Machine-learning estimates, not calculations

Formula & Space group & Case & Method & Remark & Result \\
\hline
sapphire (Al2O3) & - & nearest-neighbour pair of the Y-on-Al substitution and a single Li interstitial & ML-predicted HSE06 & shallow levels aren't counted & E(+1/-1) − E_VBM 7.27 eV \\
Hf0.5Zr0.5O2 in hafnia's polar orthorhombic form, with Hf and Zr in alternate (001) planes & - & nearest-neighbor pair of titanium at a hafnium site and a strontium atom occupying a hafnium site & estimated HSE06 & shallow levels aren't counted & transition level above valence band (+1/0) 0.64 eV \\
zinc-blende GaAs & - & Ba_Ga-Sr_Ga pair & surrogate HSE06 & shallow levels aren't counted & transition level above valence band (-1/-2) 0.66 eV \\
monoclinic ZrO2 & P21/c & Ga on Zr's site next to W on Zr's site & ML-HSE06 & shallow levels aren't counted & +2/+1 charge-state transition energy above the VBM 0.41 eV \\
beta-Ga2O3 & C2/m & first-neighbour pair formed by As at a site normally held by Ga and Sn on the Ga sublattice & ML-HSE06 & shallow levels aren't counted & +3/+1 level relative to the VBM 2.53 eV \\
4H-SiC & P63mc & complex of F substituting for C and As at a site normally held by C at nearest-neighbour separation & surrogate HSE06 & shallow levels aren't counted & location of ε(+2/+1) above the valence band edge 2.31 eV \\
HfO2 & Pca21 & nearest-neighbour pair of B occupying one Hf site and Lu substituting for Hf & ML-estimated HSE06 & shallow levels aren't counted & -2/-3 charge-state transition energy above the VBM 5.54 eV \\
rock-salt MgO & - & nearest-neighbor pair of a Be atom at an interstitial site and Cl on the O site & estimated HSE06 & shallow levels aren't counted & +3/+1 charge-state transition energy above the VBM 4.83 eV \\
silicon & - & S_Si-Fe_i pair & estimated HSE06 & shallow levels aren't counted & ε(+2/+1) − E_V 0.32 eV \\
wurtzite GaN & - & Ta on Ga's site next to interstitial Co & ML-estimated HSE06 & shallow levels aren't counted & transition level above valence band (+3/+2) 1.81 eV \\
h-BN & P63/mmc & Ga on B's site next to a vacancy of B & estimated HSE06 & shallow levels aren't counted & location of ε(-1/-2) above the valence band edge 3.61 eV \\
alpha-quartz GeO2 & P3121 & Zr substituting for Ge beside a Ca atom occupying a Ge site & ML-estimated HSE06 & shallow levels aren't counted & -1/-2 ionization level above the VBM 2.95 eV \\
hafnon, HfSiO4 & - & 1NN complex of a single Ti atom replacing Si with one S atom in place of a host O atom & estimated HSE06 & shallow levels aren't counted & location of ε(+4/+2) above the valence band edge 1.1 eV \\
InGaZnO4 & P2/m & F at an interstitial site in the first coordination shell of one Be atom in place of a host Zn atom, an ordered alloy & estimated HSE06 & shallow levels aren't counted & 0/-1 thermodynamic level (from VBM) 1.24 eV \\
wurtzite AlN & - & iron atom occupying an aluminum site beside substitutional bromine on the nitrogen sublattice & surrogate HSE06 & shallow levels aren't counted & ε(+1/-1) − E_V 4.83 eV \\
zinc-blende SiGe & - & Pt on the Si sublattice paired with a single Mg atom replacing Ge at nearest-neighbour distance, an ordered alloy & ML-HSE06 & shallow levels aren't counted & ε(0/-1) above the valence band maximum 0.68 eV \\
rhombohedral LaAlO3 & - & beryllium at an aluminum site paired with substitutional magnesium on the lanthanum sublattice & ML-estimated HSE06 & shallow levels aren't counted & transition level above valence band (-1/-2) 0.99 eV \\
β-Si3N4 & - & Be_Si substitution next to oxygen substituting for nitrogen & surrogate HSE06 & shallow levels aren't counted & 0/-1 thermodynamic level (from VBM) 0.53 eV \\
C & Fd-3m & Ag_C-F_i complex & ML-estimated HSE06 & shallow levels aren't counted & E(-1/-2) − E_VBM 2.89 eV \\
zinc-blende CdTe & - & complex of the Cu-on-Cd substitution and a single Sn atom replacing Cd at nearest-neighbour separation & ML-HSE06 & shallow levels aren't counted & +1/-1 level relative to the VBM 1.18 eV \\
CaF2 & Fm-3m & nearest-neighbor pair of an oxygen interstitial and germanium substituting for calcium & ML-estimated HSE06 & shallow levels aren't counted & position of the -2/-4 level above the VBM 8.55 eV \\
α-quartz SiO2 & - & Al atom occupying a Si site paired with Li in place of one Si atom & ML-estimated HSE06 & shallow levels aren't counted & +2/+1 level relative to the VBM 0.01 eV \\
zinc-blende BAs & - & one N atom in an interstitial position and Al on the B sublattice on neighbouring sites & estimated HSE06 & shallow levels aren't counted & +1/0 thermodynamic level (from VBM) 0.33 eV \\